tetragonal Al<sub>4</sub>LaW<sub>2</sub> (I4/mmm) | ML-r²SCAN | elastic tensor component C<sub>11</sub> 245 GPa
cubic HfO<sub>8</sub>W<sub>3</sub> (Ia-3) | ML-r2SCAN + SOC | r2SCAN+SOC band gap 1.38 eV
rhombohedral Gd<sub>2</sub>Mo<sub>5</sub> (R-3m) | ML-r²SCAN | D(E<sub>F</sub>) with spin-orbit interaction 0.69 per eV per atom
tetragonal P<sub>4</sub>Rh<sub>4</sub>Tb (P4<sub>2</sub>/nmc) | ML-r²SCAN | spectral position of the reflectivity minimum 565 nm
VTc(100) on YTaO<sub>4</sub>(010) | ML-r2SCAN+rVV10 | minimum distance across the interface d<sub>min</sub> 1.98 Å
Sr3Sc2O6 (I4/mmm), (103) surface | ML-r²SCAN | filled surface-state position with respect to the VB maximum 0.247 eV
Ge6H2Cl3OAl (P-1) | ML-r2SCAN+rVV10 | estimated lowest direct energy gap with spin–orbit effects 1.48 eV
orthorhombic Hf<sub>3</sub>In<sub>4</sub>Nb<sub>3</sub> (Amm2) | ML-r²SCAN | Im ε<sub>inter</sub> at ħω = 3 eV 15.9
orthorhombic Al<sub>2</sub>N<sub>4</sub>SiSn (Pmn2<sub>1</sub>) | ML-r²SCAN | elastic modulus (E) 227 GPa
orthorhombic CuNpS<sub>3</sub>Sr (Pnma) | ML-r2SCAN shifted to the HSE06 gap | E<sub>onset</sub> (direct absorption, α = 1/μm) 1.64 eV
orthorhombic Ag<sub>3</sub>Au<sub>3</sub>Ge<sub>40</sub>Y<sub>8</sub> (Fmm2) | ML-r²SCAN | D(E<sub>F</sub>) with spin-orbit interaction 0.224 per eV per atom
tetragonal MoNb<sub>2</sub>Si<sub>2</sub> (P4/mbm) | ML-r²SCAN | minimum plasma frequency 3.71 eV